Estimates from a network trained on simulations for materials that may not exist (not first-principles results).

junction between β-AlInxGa1−xO3 (x = 0.5) and β-Al0.5In0.25Ga1.25O3, coherently strained to (001)-oriented β-Ga2O3
functional: an ML model of a dielectric-dependent hybrid+SOC
remark: this method failed a lab check
valence band discontinuity ΔE_v (positive if higher in β-AlIn0.5Ga0.5O3): -0.04 eV

junction between PbTiO3 and PbHfxGe1−xO3 (x = 0.5), coherently strained to (001)-oriented K0.5Ag0.5Ta0.75Sb0.25O3
functional: an ML model of a dielectric-dependent hybrid+SOC
remark: this method failed a lab check
valence band discontinuity ΔE_v (positive if higher in PbTiO3): 0.29 eV

junction between CaSnO3 and SrGeO3, coherently strained to (001)-oriented AgSbO3
functional: an ML model of a dielectric-dependent hybrid+SOC
remark: this method failed a lab check
valence band discontinuity ΔE_v (positive if higher in CaSnO3): -0.82 eV

Ba0.5Sr0.5Zr0.25Hf0.75O3/SrHfO3 on SrTiO3(001)
functional: an ML model of a dielectric-dependent hybrid+SOC
remark: this method failed a lab check
valence band discontinuity ΔE_v (positive if higher in Ba0.5Sr0.5Zr0.25Hf0.75O3): 0.05 eV

junction between La0.5Y0.5Al0.25Sc0.75O3 and LaAlxLu1−xO3 (x = 0.75), coherently strained to (001)-oriented KNbO3
functional: an ML model of a dielectric-dependent hybrid+SOC
remark: this method failed a lab check
valence band discontinuity ΔE_v (positive if higher in La0.5Y0.5Al0.25Sc0.75O3): -0.20 eV

junction between SrHfxTi1−xO3 (x = 0.5) and LaScO3, coherently strained to (001)-oriented BaTiO3
functional: an ML model of a dielectric-dependent hybrid+SOC
remark: this method failed a lab check
valence band discontinuity ΔE_v (positive if higher in SrHf0.5Ti0.5O3): -0.17 eV

LaAl0.25Sc0.75O3/BaTiO3 on PbSnO3(001)
functional: an ML model of a dielectric-dependent hybrid+SOC
remark: this method failed a lab check
valence band discontinuity ΔE_v (positive if higher in LaAl0.25Sc0.75O3): -0.35 eV

junction between β-(AlxGa1−x)2O3 (x = 0.375) and β-AlGaO3, coherently strained to (010)-oriented β-Ga2O3
functional: an ML model of a dielectric-dependent hybrid+SOC
remark: this method failed a lab check
valence band discontinuity ΔE_v (positive if higher in β-Al0.75Ga1.25O3): 0.03 eV

CaGeO3/Ba0.5Pb0.5Zr0.5Sn0.5O3 on LaInO3(001)
functional: an ML model of a dielectric-dependent hybrid+SOC
remark: this method failed a lab check
valence band discontinuity ΔE_v (positive if higher in CaGeO3): -0.22 eV

junction between LaGaxY1−xO3 (x = 0.5) and Ba0.5Sr0.5Sn0.75Ge0.25O3, coherently strained to (001)-oriented KTaO3
functional: an ML model of a dielectric-dependent hybrid+SOC
remark: this method failed a lab check
valence band discontinuity ΔE_v (positive if higher in LaGa0.5Y0.5O3): 0.42 eV

junction between SrHfxTi1−xO3 (x = 0.75) and SrSnxTi1−xO3 (x = 0.5), coherently strained to (001)-oriented Ba0.5Sr0.5Zr0.75Sn0.25O3
functional: an ML model of a dielectric-dependent hybrid+SOC
remark: this method failed a lab check
valence band discontinuity ΔE_v (positive if higher in SrHf0.75Ti0.25O3): -0.03 eV

junction between β-AlInxGa1−xO3 (x = 0.5) and β-Sc2Te3, coherently strained to (−201)-oriented β-Al0.75Ga1.25O3
functional: an ML model of a dielectric-dependent hybrid+SOC
remark: this method failed a lab check
valence band discontinuity ΔE_v (positive if higher in β-AlIn0.5Ga0.5O3): -0.75 eV

junction between LaGaO3 and LaGaxSc1−xO3 (x = 0.25), coherently strained to (001)-oriented SrSnO3
functional: an ML model of a dielectric-dependent hybrid+SOC
remark: this method failed a lab check
valence band discontinuity ΔE_v (positive if higher in LaGaO3): 0.04 eV

junction between SrHfO3 and LaGaO3, coherently strained to (001)-oriented BaSn0.25Ti0.75O3
functional: an ML model of a dielectric-dependent hybrid+SOC
remark: this method failed a lab check
valence band discontinuity ΔE_v (positive if higher in SrHfO3): -0.50 eV

junction between NaNbO3 and PbTiO3, coherently strained to (001)-oriented SrTiO3
functional: an ML model of a dielectric-dependent hybrid+SOC
remark: this method failed a lab check
valence band discontinuity ΔE_v (positive if higher in NaNbO3): -1.28 eV

junction between Ba0.5Sr0.5Hf0.25Ge0.75O3 and KNbxSb1−xO3 (x = 0.5), coherently strained to (001)-oriented SrTiO3
functional: an ML model of a dielectric-dependent hybrid+SOC
remark: this method failed a lab check
valence band discontinuity ΔE_v (positive if higher in Ba0.5Sr0.5Hf0.25Ge0.75O3): 0.52 eV